Estimated by a model fitted to DFT

compound  functional  work of separation [J/m^2]
Pt(111) deposited on Nb$_{5}$N$_{6}$(0001)  ML-r²SCAN+rVV10  3.3
Ca$_{3}$SiO(110) deposited on BaSiO$_{3}$(001)  ML-r²SCAN+rVV10  0.7